# Predictions of a model fitted to DFT for known or invented materials

When the Au_Co + Co_Au antisite pair in CoAu3 in Pm-3m, No. 221 (charge: 0) is calculated with ML-DFT-r2SCAN, the antisite pair formation energy (nearby sites) is 0.05 eV.